Machine-learning estimates for real and hypothetical materials (not calculations)

ML-r²SCAN run on (010) MgIn2F6 surface [C2/c], from the bulk band edges finished: valence band maximum below the vacuum level = 7.2 eV
ML-r²SCAN run on RhIrSi4 [P4/mmm] finished: B_0 = 186 GPa